Compound  Method  Remark  Gravimetric density [g cm⁻³]
amorphous Ge83Bi17 oxide  ML-r2SCAN+rVV10  a learned potential made the glass  4.55
amorphous In68Mg18Fe14 oxide  ML-r2SCAN+rVV10  a learned potential made the glass  6.17
glassy Ba$_{0.49}$W$_{0.26}$Hf$_{0.25}$O$_{1.77}$  ML-r2SCAN+rVV10  a learned potential made the glass  6.33
amorphous Zr45Ti31Al24  ML-r2SCAN  a learned potential made the glass  5.25
glassy La$_{0.23}$Ge$_{0.53}$Te$_{0.24}$  ML-r2SCAN+rVV10  a learned potential made the glass  5.80
glassy Y$_{0.74}$P$_{0.26}$O$_{1.76}$  ML-r2SCAN+rVV10  a learned potential made the glass  4.62
glassy Lu$_{0.73}$Hf$_{0.27}$O$_{1.635}$  ML-r2SCAN+rVV10  a learned potential made the glass  9.35
glassy SiLaBZrO$_x$N$_y$ (Si:La:B:Zr = 49:31:15:5, O:N = 60:40)  ML-r2SCAN+rVV10  a learned potential made the glass  4.24
glassy Si$_{0.4}$Zn$_{0.37}$K$_{0.23}$O$_{1.285}$  ML-r2SCAN+rVV10  a learned potential made the glass  3.16
amorphous Si30Ta30Hf23Zr17 oxide  ML-r2SCAN+rVV10  a learned potential made the glass  5.97
amorphous Sb14Se86  ML-r2SCAN+rVV10  a learned potential made the glass  4.58
glassy Ge$_{0.41}$Si$_{0.23}$Te$_{0.1}$S$_{0.26}$  ML-r2SCAN+rVV10  a learned potential made the glass  3.84
glassy Ti$_{0.62}$Te$_{0.38}$O$_2$  ML-r2SCAN+rVV10  a learned potential made the glass  4.58
glassy SiLiTeO$_x$N$_y$ (Si:Li:Te = 54:34:12, O:N = 50:50)  ML-r2SCAN+rVV10  a learned potential made the glass  3.17
glassy In$_{0.52}$Se$_{0.06}$S$_{0.42}$  ML-r2SCAN+rVV10  a learned potential made the glass  5.35
glassy WSiYO$_x$N$_y$ (W:Si:Y = 43:29:28, O:N = 80:20)  ML-r2SCAN+rVV10  a learned potential made the glass  5.55
glassy Al$_{0.4}$B$_{0.34}$Si$_{0.26}$O$_{1.63}$  ML-r2SCAN+rVV10  a learned potential made the glass  2.36
glassy AlMgO$_x$N$_y$ (Al:Mg = 66:34, O:N = 53:47)  ML-r2SCAN+rVV10  a learned potential made the glass  2.95
glassy Si$_{0.19}$Sb$_{0.23}$Te$_{0.58}$  ML-r2SCAN+rVV10  a learned potential made the glass  5.05
glassy Mo$_{0.56}$Sb$_{0.12}$Se$_{0.09}$S$_{0.23}$  ML-r2SCAN+rVV10  a learned potential made the glass  7.41
glassy Zn$_{0.27}$Te$_{0.62}$S$_{0.11}$  ML-r2SCAN+rVV10  a learned potential made the glass  5.26
glassy Ge$_{0.22}$Sb$_{0.17}$Se$_{0.23}$S$_{0.38}$  ML-r2SCAN+rVV10  a learned potential made the glass  3.90
amorphous Ge44In30Zn26 oxide  ML-r2SCAN+rVV10  a learned potential made the glass  5.46
amorphous S58Mg37Mo5 oxide  ML-r2SCAN+rVV10  a learned potential made the glass  3.04
glassy Zn$_{0.45}$Sn$_{0.24}$Hf$_{0.22}$In$_{0.09}$O$_{1.505}$  ML-r2SCAN+rVV10  a learned potential made the glass  7.04
amorphous Co27Zr47B26  ML-r2SCAN  a learned potential made the glass  6.85
amorphous Ga37In37Zn26 oxide  ML-r2SCAN+rVV10  a learned potential made the glass  5.99
amorphous Si38Ga26Zn19In17 oxide  ML-r2SCAN+rVV10  a learned potential made the glass  4.29
glassy Sc$_{0.53}$Al$_{0.47}$O$_{1.5}$  ML-r2SCAN+rVV10  a learned potential made the glass  3.52
melt-quenched amorphous Ga$_{0.64}$In$_{0.13}$As$_{0.23}$  ML-r2SCAN+rVV10  a learned potential made the glass  5.79
amorphous Co83Al17 oxide  ML-r2SCAN+rVV10  a learned potential made the glass  5.18
melt-quenched amorphous Co$_{0.52}$Fe$_{0.2}$Ta$_{0.16}$Si$_{0.12}$  ML-r2SCAN  a learned potential made the glass  10.12